Surrogate-model predictions for known or invented materials (not first-principles results)

crystal	space group	case	method	remark	result
AlBa₄Se₅	No. 2	-	ML-r²SCAN+rVV10	-	effective hole mass 4 m_e
Cu3BiB15SbSe19	Pna21	-	ML-r2SCAN meta-GGA	-	estimated Eg 1.1 eV
Fe₂CuGe₂/AlGaSb₂(001)	-	-	ML-r²SCAN with HSE06 band edges	this method failed a lab check	n-SBH 0.5 eV
Mn8CoSb4Ru	C2/c	-	ML-r²SCAN+rVV10	-	ħω_p 2.0 eV
rhombohedral CuAlO₂(011̄2) covered by trigonal SrMg₂Sb₂(0001)	-	-	ML-r²SCAN+rVV10 with HSE06 band edges	-	barrier height for holes going from SrMg₂Sb₂ to CuAlO₂ 2.0 eV
hexagonal Ti₂InN(0001) grown on low-BaSi₂O₅(100)	-	-	ML-r²SCAN+rVV10	this method failed a lab check	work of separation (WoS) 0.3 J m-2
HgNa₂SiTe₄	No. 82	-	ML-r²SCAN+rVV10	-	rigidity modulus 6 GPa
K₃TaH₈	No. 121	(101) facet	ML-r2SCAN meta-GGA	-	IP 4.3 eV
Nb₃Ir/AlN(0001)	-	-	ML-r²SCAN with HSE06 band edges	this method failed a lab check	n-SBH 2.7 eV
junction between Al₀.₁₂₅Ga₀.₈₇₅As₀.₈₇₅Sb₀.₁₂₅ and GaAs grown on GaAs(001)	-	-	ML-HSE06+SOC	this method failed a lab check	barrier height for holes going from Al₀.₁₂₅Ga₀.₈₇₅As₀.₈₇₅Sb₀.₁₂₅ to GaAs 0.1 eV
LaCuSe2	P3m1	-	ML-r2SCAN meta-GGA	-	rigidity modulus 24 GPa
ZnBi₅Sc₄	No. 8	-	ML-r2SCAN meta-GGA	-	estimated Eg 0.0 eV
ScBiCa₂O₆	No. 14	-	ML-r2SCAN meta-GGA	-	optical dielectric constant 4.5
a-GeSiSe (atomic ratio Ge:Si:Se = 6:64:30)	-	-	ML-r²SCAN+D3	a learned potential made the glass	estimated gap without tail states 1.7 eV
LaAu₂LuS₄	No. 26	-	ML-r²SCANh	without LO-TO splitting	ω_max(Γ) 374 cm⁻¹
Y2Au on Si(110), with segregated As	-	-	ML-r²SCAN with HSE06 band edges	this method failed a lab check	n-SBH 0.3 eV
Rb₂PSe₅	No. 2	-	ML-r²SCAN+rVV10	-	average electron effective mass 1.1 m_e
a-Si–Ta–Mg–O–N (24.5 at.% Si, 8.9 at.% Ta, 3.7 at.% Mg, 38.3 at.% O and 24.5 at.% N)	-	-	an ML model of a learned potential	-	mass per unit volume 4.2 g/cm³
Pt3Tc on amorphous SiO2	-	-	ML-r2SCAN meta-GGA	a learned potential made the glass	unrelaxed work of separation 0.6 J m-2
interface between crystalline Ta₃NbN₄ and amorphous HfSiO₄	-	-	ML-r2SCAN meta-GGA	a learned potential made the glass	unrelaxed work of separation 0.7 J m-2
K₂GeSb₂S₆	No. 14	-	ML-r²SCAN+rVV10 and HSE06	-	optical dielectric constant 5.2
Ac₂ONI	No. 119	Zr(Ac) center, at the allowed chemical potentials that minimize its formation energy	ML-r²SCAN with HSE06 band edges	further charges may be stable	formation energy with the Fermi level at midgap 0.7 eV
two-layer MoS₃	-	-	ML-r²SCAN+rVV10	this method failed a lab check	reversible work of separation per unit interface area 0.32 J m-2
CsReBrCl3	Ama2	-	ML-HSE06 hybrid DFT	-	estimated Eg 1.9 eV
spodumene (AlLiSi₂O₆)	-	Ti(Al) center	ML-r²SCAN with HSE06 band edges	further charges may be stable	(−1/0) level relative to the valence band maximum 6.3 eV
MnLiP₃O₉	No. 19	-	ML-HSE06 hybrid DFT	-	formation energy per atom -2.4 eV/atom
Ag(111)/ML WSe₂ contact	-	-	ML-r²SCAN+rVV10	-	unrelaxed work of separation W_sep 0.6 J m-2
BaPdSb	I41md	-	ML-r2SCAN meta-GGA	-	average linear thermal expansivity at T = 300 K 13 ppm/K
two-layer Pt₂GaSe₃	-	-	ML-r²SCAN+rVV10	this method failed a lab check	reversible work of separation per unit interface area 0.50 J m-2
a-As₅SbS₄	-	-	ML-r²SCAN+D3	a learned potential made the glass	estimated gap without tail states 1.6 eV
Fe6Sb2N	Fm-3m	-	ML-r²SCAN, quasi-harmonic to first order	-	average linear CTE at 300 K (r2SCAN) 16 ppm/K
a-Si–Zr–O–N (29.6 at.% Si, 8.4 at.% Zr, 34.1 at.% O and 27.9 at.% N)	-	-	ML-r²SCAN+rVV10	a learned potential made the glass	E 139 GPa